Estimated by a model fitted to DFT

Calculations on a single Nb atom replacing Ga immediately neighbouring Mg on the Ga sublattice in wurtzite GaN with ML-HSE06 (remark: shallow levels aren't counted) yield a transition level above valence band (+1/0) of 2.54 eV.
With estimated HSE06, we obtain for substitutional Zn on the In site adjacent to Ni on the In sublattice in bixbyite In2O3 a binding energy (positive if they attract) (Ni_In(+1) + Zn_In(0) → Ni_In–Zn_In(+1)) of 0.69 eV.
Calculations on vacancy-mediated Si diffusion in Y2O3 (Ia-3) (bixbyite, on O's site, paired with a vacancy of O, charge +2) with ML-estimated r2SCAN yield a long-range migration barrier of 2.1 eV.
Calculations on substitutional Pt on the Si site with the C interstitial as its nearest neighbour in 4H-SiC with ML-HSE06 yield a binding energy of the complex formed via Pt_Si(-1) + C_i(0) → Pt_Si–C_i(-1) of 2.27 eV.
Calculations on substitutional C on the La sublattice paired with Se at an O site in A-type La2O3 with ML-estimated HSE06 yield a binding energy (positive if they attract) (C_La(-5) + Se_O(0) → C_La–Se_O(-5)) of 1.63 eV.
With ML-estimated HSE06, we obtain for a complex of a B atom occupying a Zr site and C at an O site in monoclinic ZrO2 a neutral complex dissociation energy of 4.5 eV.
Calculations on substitutional nickel on the hafnium sublattice next to tin substituting for hafnium in monoclinic HfO2 with surrogate HSE06 (remark: shallow levels aren't counted) yield a ε(-2/-4) above the valence band maximum of 4.8 eV.
With ML-r2SCAN, we obtain for vacancy-mediated B_Sc (V_Sc partner), q = -3 in Sc2O3 (bixbyite) a migration barrier of 2.21 eV.
Calculations on Mg on W's site next to interstitial K in 2H-WS2 (P63/mmc) with ML-predicted HSE06 yield a binding energy for E_F pinned at the conduction band's bottom of 1.52 eV.
With ML-HSE06, we obtain for P at a site normally held by N in the first coordination shell of the Si-on-Al substitution in wurtzite AlN (remark: shallow levels aren't counted) a ε(+2/+1) − E_V of 0.26 eV.
With ML-predicted HSE06, we obtain for the Sn-on-Al substitution paired with Ge at a site normally held by Al at nearest-neighbour distance in corundum (Al2O3) (remark: shallow levels aren't counted) a position of the -2/-4 level above the VBM of 7.93 eV.
With ML-estimated HSE06, we obtain for substitutional Ta on the Zn sublattice beside Na replacing a Zn atom in wurtzite ZnO a binding energy (Fermi level at the conduction band's bottom) of 0.71 eV.
Calculations on Te on Ge's site next to interstitial Cl in germanium with ML-predicted HSE06 (remark: shallow levels aren't counted) yield a ε(+3/+2) above the valence band maximum of 0.07 eV.
Calculations on interstitial Cr next to interstitial Li in α-quartz SiO2 with ML-predicted HSE06 (remark: shallow levels aren't counted) yield a E(+1/0) − E_VBM of 5.73 eV.
With ML-HSE06, we obtain for the Na_Zn-H_i complex in zinc-blende ZnSe (remark: shallow levels aren't counted) a depth of the 0/-2 level below the CBM of 0.14 eV.
Calculations on the first-neighbour pair formed by an empty Se lattice site and the Ni_W substitutional defect in bulk 2H-WSe2 with ML-estimated HSE06 yield a binding energy (positive if they attract) (Fermi level at the conduction band's bottom) of 0.18 eV.
With ML-predicted HSE06, we obtain for Cu occupying one Zr site with substitutional Ti on the Hf site as its nearest neighbour in HfZrO4 (Pc) (an ordered alloy) (remark: shallow levels aren't counted) a transition level for -3/-4 relative to the VBM of 4.25 eV.
Calculations on the O vacancy in the first coordination shell of H at an interstitial site in sinoite (Si2N2O) with surrogate HSE06 yield an energy released by the reaction v_O(0) + H_i(-1) → v_O–H_i(-1) of 0.91 eV.
With surrogate r2SCAN, we obtain for the H interstitial, q = -1 in LiTaO3 (rhombohedral) a migration barrier of 0.75 eV.
With estimated HSE06, we obtain for N on Si's site next to Ti on Si's site in c-Si a binding energy when E_F lies at the valence band's top of 0.91 eV.
Calculations on O on C's site next to interstitial Li in diamond with estimated HSE06 (remark: shallow levels aren't counted) yield a location of ε(0/-1) above the valence band edge of 3.36 eV.
With surrogate HSE06, we obtain for a complex of germanium at a gallium site and a selenium atom occupying an oxygen site in β-Ga2O3 (C2/m) a defect-pair binding energy for Ge_Ga(+1) + Se_O(+4) → Ge_Ga–Se_O(+5) of -1.54 eV.
With surrogate r2SCAN, we obtain for interstitially diffusing Mn in the +2 charge state in GaSb (zinc-blende) an activation energy for migration of 0.59 eV.
With surrogate HSE06, we obtain for boron at a silicon site next to substitutional scandium on the silicon sublattice in SiGe, ordered as zinc blende (the real alloy is random) a binding energy (positive if they attract) (Fermi level at mid-gap) of -0.18 eV.
With estimated r2SCAN, we obtain for Re on the Mg site paired with a Mg vacancy in charge state 0 in MgO (rock-salt) a kinetic barrier to long-range diffusion of 3.15 eV.
Calculations on Mg on Sn's site next to Te on O's site in rutile SnO2 with ML-predicted HSE06 (remark: shallow levels aren't counted) yield a transition level above valence band (+2/0) of 1.69 eV.
With surrogate r2SCAN, we obtain for interstitial As, q = +3 in tetragonal SrTiO3 a migration barrier of 1.04 eV.